crystal; symmetry; system; method; work function [eV]
ScCuGeAs(101̄1) slab; R3̄m, no. 166; -; ML-r2SCAN; 4.3
Sc₉Ge₃N₅(202̄1) slab; P6̄2m, no. 189; -; ML-r2SCAN; 3.2
MgBe₂(112̄2) slab; P6₃/mmc, no. 194; -; ML-r2SCAN; 3.9
B2 FeAl(221) slab; -; -; ML-PBEsol; 4.5
Sr₃GeN₂(110) slab; P4/mbm, no. 127; -; ML-r2SCAN; 2.4
Nb3S2; I4/mmm; (001) surface; ML-r2SCAN+rVV10; 4.1
Ta₂Pd₂Cu(105) slab; I4/mmm, no. 139; -; ML-r2SCAN; 4.6
NbPdCu(112̄2) slab; P6̄m2, no. 187; -; ML-r2SCAN; 4.4